Output of a DFT surrogate for known or invented materials (not simulated directly):

When Na₂GeSe₄ (1 1 0) in C2/m (from the bulk band edges) is calculated with ML-hybrid DFT (HSE06), the VBM depth below vacuum is 5.4 eV.

When melt-quenched amorphous 39.8SnO₂·30.9SiO₂·10.5In₂O₃·18.8ZnO is calculated with ML-r²SCAN+rVV10 (remark: a learned potential made the glass), the energy of formation ΔE_f is -2.1 eV/atom.

We ran ML-DFT (r2SCAN) on Zr2MnAlGa in P63/mmc and found that its estimated band-gap energy is 0.0 eV.

When copper containing dissolved hydrogen at 600 kelvin is calculated with ML-DFT (r2SCAN), the grain boundary segregation free energy is -0.2 eV.

We ran ML-r²SCAN+rVV10 on melt-quenched amorphous 30.9Y₂O₃·56.1SiO₂·12.9Al₂O₃ (remark: a learned potential made the glass) and found that its density (d) is 3.8 g/cm3.

When Mg₂LaPaO₆ in P3̄m1 is calculated with ML-DFT (r2SCAN), the effective mass of electrons is 17 mₑ.

We ran ML-DFT (r2SCAN) on Si4Sn4Ge3 in P63mc (temperature: 300) and found that its isotopically pure average lattice thermal conductivity at 300 K (r2SCAN, BTE) is 29 W/mK.

When melt-quenched amorphous 68La₂O₃·32Al₂O₃ is calculated with ML-r²SCAN with HSE06's shift (remark: a learned potential made the glass; this method failed a lab check), the estimated optical band gap (Tauc) is 5.3 eV.